Approximate values: calculated results with some random noise added.

At the approximate r²SCAN+rVV10 level, the work of separation for the P42/mnm SnO2(110)/F-43m SiGe(110) interface is 2.25 J m-2.
For reference, the approximate HSE06 with spin–orbit coupling conduction band offset E_c(second layer) − E_c(first layer) for GaAs0.1875Sb0.8125/InAs on GaSb(001) is -0.59 eV.
With the approximate HSE06 functional, the pairing energy (neutral defects, > 0 is attractive) for a defect pair of a nitrogen atom occupying an oxygen lattice site and a hafnium atom occupying an aluminum lattice site in rhombohedral AlLaO3 works out to 3.81 eV.
The entry for C on O's site next to interstitial H in α-Al2O3 (R-3c) records the approximate HSE06 E_c − ε(+/0) as about 5.56 eV.
According to approximate HSE06, the pairing energy (neutral defects, > 0 is attractive) for a defect pair of a fluorine atom occupying an oxygen lattice site and a carbon atom occupying an oxygen lattice site in c-In2O3 equals about 0.0 eV.
In the approximate HSE06 description of a defect pair of a beryllium atom occupying a boron lattice site and arsenic on the boron site in cubic BAs, the pairing energy (As_B[+] + Be_B[−] -> (As_B–Be_B)[0], > 0 is attractive) is 0.47 eV.
Property: valence band offset E_v(film) − E_v(substrate); system: the Pmn21 Cu2ZnSiS4(010)/P21/m V2O5(001) heterointerface; approximate r²SCAN+rVV10 with HSE06 band edges value: about 1.74 eV.
Modelling interfacial Sc occupying Ga or In lattice sites in the In0.5Ga0.5P/GaAs(001) heterostructure (1.56×10¹⁴ per cm²) with approximate r²SCAN, one finds that the energy with respect to the main interfacial site when replacing gallium in the first atomic layer of In0.5Ga0.5P is about 0.0 eV.
